{"compound": "Rb2NbSi2F15", "space_group": "No. 15", "method": "ML-HSE06", "ε_inf": 1.94}
{"compound": "CrSiTeO8", "space_group": "No. 2", "method": "ML-HSE06", "ε_inf": 3.22}
{"compound": "AlF3", "space_group": "C2/m", "method": "ML-r²SCAN", "electronic contribution to the dielectric constant from r2SCAN": 1.86}
{"compound": "LiBiSe2", "space_group": "No. 166", "method": "ML-PBEsol+U, on the structure from r²SCAN+rVV10", "ε_inf": 12.6}
{"compound": "Na4SrGe3O9", "space_group": "No. 155", "method": "ML-HSE06", "ε_inf": 2.60}
{"compound": "Ba5P8", "space_group": "No. 12", "method": "ML-HSE06", "ε_inf": 7.91}
{"compound": "CuZn2InSe4", "space_group": "No. 82", "method": "ML-r²SCAN+rVV10 and HSE06", "ε_inf": 7.13}
{"compound": "C2H3KS3", "space_group": "No. 14", "method": "ML-r²SCAN", "ε_inf": 3.26}
{"compound": "scheelite-type erbium orthovanadate", "method": "ML-HSE06", "ε_inf": 4.42}
{"compound": "Li2Mn4FeAlO8", "space_group": "No. 9", "method": "ML-HSE06, on the structure from r²SCAN+U", "ε_inf": 3.50}
{"compound": "CuAl3O5", "space_group": "P21/c", "method": "ML-r²SCAN+U and HSE06", "ε_inf": 3.45}
{"compound": "Cs2RbB3S6O24", "space_group": "No. 156", "method": "ML-HSE06", "ε_inf": 2.23}
{"compound": "ordered In0.25Al0.75P", "space_group": "No. 215", "method": "ML-r²SCAN", "electronic contribution to the dielectric constant from r2SCAN": 7.89}
{"compound": "Ge3Mo2O12", "space_group": "No. 14", "method": "ML-r²SCAN", "electronic contribution to the dielectric constant from r2SCAN": 4.71}
{"compound": "Al2V5InO16", "space_group": "No. 119", "method": "ML-HSE06", "ε_inf": 3.79}
{"compound": "CsBa2Al3Te3", "space_group": "No. 81", "method": "ML-r²SCAN and r²SCAN+rVV10", "ε_inf": 9.3}